Surrogate-model predictions

Crystal	Space group	Case	Theory	Result
HfO<sub>2</sub> (hafnium oxide)	Pca2<sub>1</sub>, #29	vacancy–Fe complex (Va<sub>O</sub>–Fe<sub>Hf</sub>)	estimated hybrid DFT (HSE06)	binding energy (positive if they attract) (Fe_Hf(-2) + v_O(-2) → Fe_Hf–v_O(-4)) 0.32 eV
α-Al2O3	R-3c	Ag on Al's site next to a vacancy of O	ML-hybrid DFT (HSE06)	binding energy (positive if they attract) (Ag_Al(-2) + v_O(+2) → Ag_Al–v_O(0)) 3.1 eV
wurtzite GaN	P63mc	As on N's site next to interstitial Ni	ML-predicted hybrid DFT (HSE06)	binding energy (positive if they attract) (Fermi level at the conduction band's bottom) 0.29 eV
wurtzite ZnO	P63mc	Fe on Zn's site next to Mg on Zn's site	estimated hybrid DFT (HSE06)	binding energy (positive if they attract) (Fe_Zn(+1) + Mg_Zn(0) → Fe_Zn–Mg_Zn(+1)) 0.05 eV
beta-gallium oxide	C2/m, #12	Nb–Be complex (Nb<sub>Ga</sub>–Be<sub>Ga</sub>)	ML-estimated hybrid DFT (HSE06)	binding energy (positive if they attract) (Be_Ga(-1) + Nb_Ga(+2) → Be_Ga–Nb_Ga(+1)) 1.11 eV
4H-silicon carbide	-	Ti–F complex (Ti<sub>Si</sub>–F<sub>Si</sub>)	ML-hybrid DFT (HSE06)	binding energy (positive if they attract) (F_Si(-1) + Ti_Si(0) → F_Si–Ti_Si(-1)) 1.08 eV
zincblende indium phosphide	-	Co–Te complex (Co<sub>i</sub>–Te<sub>P</sub>)	ML-estimated hybrid DFT (HSE06)	binding energy (positive if they attract) (Te_P(+1) + Co_i(+1) → Te_P–Co_i(+2)) -0.35 eV
h-boron nitride	P6<sub>3</sub>/mmc, #194	C–Y complex (C<sub>i</sub>–Y<sub>B</sub>)	ML-predicted hybrid DFT (HSE06)	binding energy (positive if they attract) (between neutral defects) 1.32 eV
zinc-blende SiGe	F-43m	Mg on Si's site next to O on Ge's site, an ordered alloy	ML-predicted hybrid DFT (HSE06)	binding energy (positive if they attract) (Mg_Si(-2) + O_Ge(+1) → Mg_Si–O_Ge(-1)) 2.33 eV
InGaZnO<sub>4</sub> (IGZO)	P2/m, #10	Sc–Ag complex (Sc<sub>Zn</sub>–Ag<sub>Zn</sub>), modeled as an ordered alloy	ML-predicted hybrid DFT (HSE06)	binding energy (positive if they attract) (Ag_Zn(0) + Sc_Zn(+1) → Ag_Zn–Sc_Zn(+1)) 0.13 eV
alpha-tin monoxide	-	Cl–Al complex (Cl<sub>i</sub>–Al<sub>Sn</sub>)	ML-predicted hybrid DFT (HSE06)	binding energy (positive if they attract) (Al_Sn(0) + Cl_i(+1) → Al_Sn–Cl_i(+1)) 0.66 eV
wurtzite AlN	P63mc	Fe on Al's site next to O on N's site	ML-predicted hybrid DFT (HSE06)	binding energy (positive if they attract) (Fe_Al(-1) + O_N(+1) → Fe_Al–O_N(0)) 1.2 eV
diamond-cubic germanium	Fd-3m, #227	Hf–As complex (Hf<sub>Ge</sub>–As<sub>Ge</sub>)	ML-hybrid DFT (HSE06)	binding energy (positive if they attract) (between neutral defects) 0.31 eV
m-zirconia	-	Si–Ga complex (Si<sub>O</sub>–Ga<sub>Zr</sub>)	estimated hybrid DFT (HSE06)	binding energy (positive if they attract) (Ga_Zr(-1) + Si_O(-1) → Ga_Zr–Si_O(-2)) 1.25 eV
HfZrO<sub>4</sub> (HZO)	Pc, #7	Cu–N complex (Cu<sub>i</sub>–N<sub>O</sub>), modeled as an ordered alloy	surrogate hybrid DFT (HSE06)	binding energy (positive if they attract) (between neutral defects) 3.8 eV
cubic diamond (carbon)	-	Be–S complex (Be<sub>i</sub>–S<sub>C</sub>)	surrogate hybrid DFT (HSE06)	binding energy (positive if they attract) (Fermi level at the valence band's top) -2.27 eV
anatase titanium dioxide	I4<sub>1</sub>/amd, #141	Ni–F complex (Ni<sub>i</sub>–F<sub>i</sub>)	ML-predicted hybrid DFT (HSE06)	binding energy (positive if they attract) (F_i(+1) + Ni_i(+2) → F_i–Ni_i(+3)) -0.02 eV
CuAu-I ordered InGaAs<sub>2</sub>	-	F–Cl complex (F<sub>As</sub>–Cl<sub>As</sub>), modeled as an ordered alloy	ML-predicted hybrid DFT (HSE06)	binding energy (positive if they attract) (Fermi level at mid-gap) 0.28 eV
diamond cubic Si	Fd-3m	Bi on Si's site next to interstitial Li	ML-hybrid DFT (HSE06)	binding energy (positive if they attract) (Bi_Si(0) + Li_i(+1) → Bi_Si–Li_i(+1)) -0.03 eV
bixbyite indium oxide	Ia-3, #206	Na–Mg complex (Na<sub>i</sub>–Mg<sub>In</sub>)	ML-estimated hybrid DFT (HSE06)	binding energy (positive if they attract) (Mg_In(-1) + Na_i(+1) → Mg_In–Na_i(0)) 0.65 eV
alpha-quartz GeO2	P3121	Ga on Ge's site next to S on O's site	surrogate hybrid DFT (HSE06)	binding energy (positive if they attract) (Ga_Ge(0) + S_O(+1) → Ga_Ge–S_O(+1)) 2.49 eV
ZrSiO<sub>4</sub> (zirconium silicate)	I4<sub>1</sub>/amd, #141	Ta–Sc complex (Ta<sub>Zr</sub>–Sc<sub>Zr</sub>)	ML-hybrid DFT (HSE06)	binding energy (positive if they attract) (Sc_Zr(-1) + Ta_Zr(-1) → Sc_Zr–Ta_Zr(-2)) -0.21 eV
bixbyite yttrium oxide	-	Cl–F complex (Cl<sub>i</sub>–F<sub>O</sub>)	ML-predicted hybrid DFT (HSE06)	binding energy (positive if they attract) (F_O(+1) + Cl_i(+2) → F_O–Cl_i(+3)) -0.31 eV
rutile tin dioxide	P4<sub>2</sub>/mnm, #136	Y–C complex (Y<sub>Sn</sub>–C<sub>O</sub>)	estimated hybrid DFT (HSE06)	binding energy (positive if they attract) (C_O(+4) + Y_Sn(-1) → C_O–Y_Sn(+3)) 2.21 eV